Machine-learning estimates for known or invented materials

Within ML-r²SCAN, BaLa2MnS5 [I4/mcm] is found to have a phonon free energy Fph(1000 K) of -414 meV/atom.
Within ML-r²SCAN, Ga6Ge5Sc [Immm, No. 71] is found to have an interband contribution to ε2 at 0.5 eV of 93.